Estimates, from a fitted model

For each compound: ML-estimated highest phonon frequency [cm^-1]; ML-estimated atomic volume [Å³ per atom]
ZrRb3O8 859, 16.78
P-421c K4SnS4 349, 30.2
In2Tb2Li2S7 374, 21.7
MgBaSr2Si2O8 982, 13.11
Rb2PtI4 182, 44.7
BaGa2O4 (barium gallate) 808, 15.55
HfSiTe4 371, 29.5
TaOCl2 745, 20.3
V4AlTi8 337, 16.23
Zn3C3S3N5 2315, 16.86
I4/m Na4Sc5Te 247, 28.6
Sn0.995Cu0.005O2 785, 11.82
Gd2SiO5 986, 13.29
LiW2Ge3 372, 15.36
FeNdCs3I3O12 779, 18.80
FeMn2H6 1802, 7.22